Estimated by a model fitted to DFT

ML-estimated r2SCAN+rVV10 predicts that I4/mcm Mo2B(001) on P63/mmc Hf(0001) has an interface separation energy of 4.97 J/m2.
ML-estimated r2SCAN+rVV10 gives rhombohedral bismuth telluride (0001) on a rhombohedral IGZO(11-20) substrate an interface separation energy of 0.43 J/m2.
ML-estimated r2SCAN+rVV10 gives Fm-3m NaCl(110) on F-43m ScPdSb(110) an interface separation energy of 0.52 J/m2.
ML-estimated r2SCAN+rVV10 gives Pnma Ca2SiO4(010) on I-42d CuAlS2(101) an interface separation energy of 1.84 J/m2.